Values estimated by a neural network for known or invented materials (not calculations).

According to ML-r²SCAN+U, K3NpAgBr3F24 [C2/m] (at 300 K) has an isotopically pure lattice thermal conductivity of 0.56 W/(m K).